However they are worded, all statements below give machine-learned estimates of the named method's results, not calculations or measurements. Some random noise has been added.

We consider the hydrogen-titanium pair (H_O–Ti_i) in rutile titanium dioxide, for which the estimated hybrid DFT (HSE06) complex binding energy (positive means attraction) for neutral pair from neutral constituents is 0.7 eV.
Checked the estimated hybrid DFT (HSE06) Eb (neutral pair from neutral constituents, energy cost of separating the pair) for interstitial Nb next to interstitial Ti in rutile TiO2 (P42/mnm) and got about -1.02 eV.
As for a platinum–strontium defect pair (Pt_i–Sr_Ti) in rutile (TiO2), the complex binding energy for neutral pair from neutral constituents (positive if bound) with estimated hybrid DFT (HSE06) comes out at 4.7 eV.
The estimated hybrid DFT (HSE06) prediction for the E_bind for neutral defects (> 0 is attractive) of a nearest-neighbor Re_{Al}–Cr_{i} pair in 2H-AlN is 1.8 eV.
The estimated hybrid DFT (HSE06) functional places the binding energy (positive if they attract) (between neutral defects) for Cr on Ga's site next to interstitial Pt in β-Ga2O3 (C2/m) at 0.9 eV.
For a pair made of vanadium replacing In and an interstitial W atom in bixbyite In2O3 (Ia-3, #206), we find the estimated hybrid DFT (HSE06) binding energy E_b (neutral pair from neutral constituents, positive if bound) to be about 1.6 eV.
Estimated hybrid DFT (HSE06) | a pair made of an interstitial Ti atom and a substitutional Te impurity at the O site in monoclinic gallium sesquioxide | complex binding energy for neutral pair from neutral constituents (isolated defects minus complex) | about -1.4 eV
According to estimated hybrid DFT (HSE06), the association energy (neutral pair from neutral constituents, positive = bound) for a substitutional Si impurity at the Se site adjacent to a substitutional Ni impurity at the W site in 2H-tungsten(IV) selenide (P6<sub>3</sub>/mmc) equals 1.7 eV.
In the estimated hybrid DFT (HSE06) description of a vacancy of Si next to Cr on Si's site in Si2N2O (Cmc21), the E_bind (neutral pair from neutral constituents, energy cost of separating the pair) is about 3.59 eV.
The estimated hybrid DFT (HSE06) functional places the Eb (neutral defects, positive = bound) for the As–Ni complex (As_{P}–Ni_{In}) in InP at about 0.61 eV.
For the ruthenium-oxygen pair (Ru_i–O_i) in cubic boron arsenide, the binding energy (positive if they attract) (between neutral defects) at the estimated hybrid DFT (HSE06) level of theory is about 0.92 eV.
In the estimated hybrid DFT (HSE06) description of the P–vacancy complex (PN–VGa) in wurtzite gallium(III) nitride, the association energy for neutral defects (energy cost of separating the pair) is 4.0 eV.
Question: For 1L-WSe2 with rhenium at a site normally held by W sitting right next to an added oxygen atom on top of the layer (remark: all defects neutral), what is the defect-pair binding energy in estimated hybrid DFT (HSE06)? Answer: 0.8 eV.
For the binding energy (positive if they attract) (between neutral defects) of C on O's site next to Se on O's site in monoclinic ZrO2 (P21/c), estimated hybrid DFT (HSE06) yields 1.16 eV.
